# Machine-learning estimates for real and hypothetical materials (not simulated directly)

When tetragonal AuAlRh4 [P4/mmm, no. 123] is calculated with ML-HSE06 hybrid DFT, the predicted E_g is 0.0 eV. We ran ML-r2SCAN+rVV10 with HSE06 band edges on the λ-NdBO3(011)/monoclinic LuNbO4(22-1) interface (remark: 4f levels left out) and found that its VBO (film − the substrate) is 0.2 eV. We ran ML-HSE06 hybrid DFT on monoclinic Al2Ca3F12 [C2/m, no. 12] and found that its predicted E_g is 9.4 eV. When As vacancy in K2Mg3GeAs4 [C222] is calculated with ML-DD-RSH-CAM (remark: further charges may be stable), the ε(0/-1) − E_v is 1.4 eV. When a vacant Te site in tetragonal GaBTe2 [I-42d, no. 122] is calculated with ML-r2SCAN with HSE06 band edges (remark: further charges may be stable), the ε(0/-1) − E_v is 0.6 eV. When tetragonal Mg3Ce2Si4 [P4_12_12, no. 92] is calculated with ML-r2SCAN meta-GGA, the G-modulus is 49 GPa. When InTaF6 [R-3m] is calculated with ML-r2SCAN+rVV10, the predicted E_g is 4.2 eV. When orthorhombic ZnHfB2O6 [Pnn2, no. 34] is calculated with ML-r2SCAN meta-GGA, the static dielectric constant ε_0 is 13.